| Crystal | Symmetry | Case | Method | Remark | Transition level above valence band (+1/0) [eV] |
|---|---|---|---|---|---|
| InGaO₃ | P6₃/mmc | chlorine incorporated on the oxygen sublattice (Cl_O) | ML-r²SCAN with HSE06 band edges | further charges may be stable | 3.3 |